1. V2Ga3Fe3Cu4O12 (P21), at 300 K: ML-r2SCAN+U lattice thermal conductivity in 100 nm grains 3.5 W/(m K)
2. O$_8$PTcY$_2$ (I$\bar{4}$m2), evaluated at temperature T = 300 K: ML-r2SCAN lattice thermal conductivity in 100 nm grains 5 W/(m K)
3. Cs4CaZn3F12 (Imma), at 300 K: ML-r2SCAN lattice thermal conductivity in 100 nm grains 1.1 W/(m K)
4. MoN$_3$Y (C2/c), evaluated at temperature T = 300 K: ML-r2SCAN lattice thermal conductivity in 100 nm grains 4.1 W/(m K)
5. BCa$_3$N$_3$ (P4/mmm), evaluated at temperature T = 300 K: ML-r2SCAN lattice thermal conductivity in 100 nm grains 8 W/(m K)
6. BiGd$_3$O$_6$ (R$\bar{3}$m), evaluated at temperature T = 300 K: ML-r2SCAN lattice thermal conductivity in 100 nm grains 2.2 W/(m K)
7. EuGaO$_3$ (Pnma), evaluated at temperature T = 300 K: ML-r2SCAN lattice thermal conductivity in 100 nm grains 4.0 W/(m K)
8. Cd$_2$MgS$_3$ (Imm2), evaluated at temperature T = 300 K: ML-r2SCAN lattice thermal conductivity in 100 nm grains 3.8 W/(m K)
9. KNd2CuSe4 (Cmcm), at 300 K: ML-r2SCAN lattice thermal conductivity in 100 nm grains 1.3 W/(m K)
10. GaO$_4$V (Cmcm), evaluated at temperature T = 300 K: ML-r2SCAN lattice thermal conductivity in 100 nm grains 8 W/(m K)
11. SeO3 (Pc), at 300 K: ML-r2SCAN lattice thermal conductivity in 100 nm grains 2.4 W/(m K)
12. AgAs$_2$CrSe$_6$ (C2), evaluated at temperature T = 300 K: ML-r2SCAN+rVV10 lattice thermal conductivity in 100 nm grains 0.6 W/(m K)